Machine-learned estimates follow: all values approximate what the named method would give, and none is a calculation or measurement. Some random noise has been added.

The short answer is that the ML-predicted r2SCAN minimum segregation energy (interface minus semiconductor interior, at the most favourable site) for an interface between V₃Ge and SiGe(110) containing the As_Si substitutional defect (remark: an idealized interface) is -0.7 eV.
The ML-predicted HSE06 functional places the pairing energy (isolated neutral defects minus neutral pair, positive if bound) for molybdenum disulfide monolayer containing Sb on the S sublattice and Br substituting for S as nearest neighbours at 1.52 eV.
We consider the Va(Si)–N(Si) center in zinc-blende Si0.5Ge0.5 (ordered alloy structure), for which the ML-predicted HSE06 binding energy (positive if they attract) (between neutral defects) is 0.85 eV.
The binding energy (> 0 is attractive) for neutral pair from neutral constituents for a S–Ru defect pair (SSi–RuSi) in diamond cubic Si (Fd$\bar{3}$m, #227), according to ML-predicted HSE06, is 1.6 eV.
Modelling an interstitial Li atom attached to a monovacancy with four Se substituted in its first shell in diamond-cubic germanium (remark: all defects neutral) with ML-predicted HSE06, one finds that the interstitial-to-cluster binding energy is 1.6 eV.
In the case of Mg at a site normally held by Si at the boundary between silicon(111) and a film of lutetium (remark: an idealized interface), the segregation energy per atom (most stable interface position minus a position inside the semiconductor) from ML-predicted r2SCAN is about -3.3 eV.
